Compound  Theory  Remark  Mean bond length [Å]
FeAlB metallic glass (atomic ratio Fe:Al:B = 79:7:14)  ML-r2SCAN  a learned potential made the glass  2.515
a-GeSbSe (atomic ratio Ge:Sb:Se = 3:29:68)  ML-r²SCAN+rVV10  a learned potential made the glass  2.587
amorphous Ga23Te48S29  ML-r²SCAN+rVV10  a learned potential made the glass  2.523
amorphous Te72P17Ba11 oxide  ML-r²SCAN+rVV10  a learned potential made the glass  2.107
a-GeAsSeS (atomic ratio Ge:As:Se:S = 47:6:31:16)  ML-r²SCAN+rVV10  a learned potential made the glass  2.434
a-Al32.3Sr3.6Si4O60.1  ML-r²SCAN+rVV10  a learned potential made the glass  1.898
amorphous B88Si6Ge6 oxide  ML-r²SCAN+rVV10  a learned potential made the glass  1.451
a-Al–Ga–O–N (31.3 at.% Al, 11 at.% Ga, 46.2 at.% O and 11.5 at.% N)  ML-r²SCAN+rVV10  a learned potential made the glass  1.850